Machine-learning estimates, not calculations

When a vacancy left by a missing Zr atom adjacent to the Al-on-Zr substitution in HfZrO4 (space group Pc) (an ordered alloy) is calculated with ML-estimated HSE06 (remark: shallow levels aren't counted), the position of the 0/-1 level above the VBM is 1.21 eV.

When a nearest-neighbor pair of substitutional S on the C sublattice and S substituting for C in 4H-SiC (space group P63mc) is calculated with ML-HSE06 (remark: shallow levels aren't counted), the ε(+4/+2) referenced to the valence band edge is 1.51 eV.

When interstitial C next to interstitial Na in ferroelectric orthorhombic HfO2 is calculated with estimated HSE06 (remark: shallow levels aren't counted), the transition level above valence band (-1/-3) is 5.77 eV.

We ran surrogate HSE06 on Sc at an Al site beside Ga substituting for Al in α-Al2O3 (space group R-3c) (remark: shallow levels aren't counted) and found that its E(+1/0) − E_VBM is 0.28 eV.

We ran ML-HSE06 on F on O's site next to interstitial Cu in alpha-quartz SiO2 (remark: shallow levels aren't counted) and found that its position of the +2/0 level above the VBM is 3.35 eV.

When I on O's site next to Mg on Zn's site in wurtzite ZnO (space group P63mc) is calculated with ML-HSE06 (remark: shallow levels aren't counted), the ε(+2/+1) − E_V is 0.11 eV.

We ran ML-estimated HSE06 on a nearest-neighbor pair of a Cu interstitial and a Cl_O substitution in β-Ga2O3 (remark: shallow levels aren't counted) and found that its transition level above valence band (+2/0) is 3.68 eV.

We ran surrogate HSE06 on a nearest-neighbor pair of a carbon interstitial and iron substituting for silicon in β-Si3N4 (remark: shallow levels aren't counted) and found that its thermodynamic +1/0 level above the valence band is 1.24 eV.